Estimates, from a fitted model

Columns: ML-estimated band gap [electron-volts]; ML-estimated bulk modulus K [GPa]; ML-estimated thermal conductivity k [W m⁻¹ K⁻¹]
thallium cesium mercury chloride (Tl0.95Cs0.05Hg5Cl11): 3.74, 18.2, 0.319
InSb0.97O0.03 [F-43m]: 0.18, 48.1, 6.9
lanthanum praseodymium yttrium telluride (La0.4Pr0.6YTe3): 0.74, 50, 0.80
CsMg2Nb3O10: 3.74, 87, 1.47
AgAs2ScTe6: 0.44, 31.7, 0.71
lithium rhenium hydride (Li2ReH9): 5.00, 22.5, 2.57
Ge2Rb2Se6Zn [I4/mcm]: 2.15, 18.9, 0.72
erbium zinc oxide (ErZnO3): 4.03, 161, 5.0
Mg2FeO4: 1.47, 147, 6.3
Sr8NaAl9Sn2Se26: 2.63, 32.6, 0.71
Li0.8Zn0.52Ge1.48Ga0.2N3: 3.43, 145, 13.6
Al5H12O26P5: 8.04, 63, 3.59
Br4I2Rb2Te [Fm-3m]: 1.65, 14.8, 0.444
In2GeTe2.94Se0.06: 0.69, 30.2, 0.63
calcium strontium indium oxide (Ca0.9Sr0.1In2O4) [Pnma]: 3.91, 157, 3.80
Ag2CdS4Si: 2.72, 61, 0.56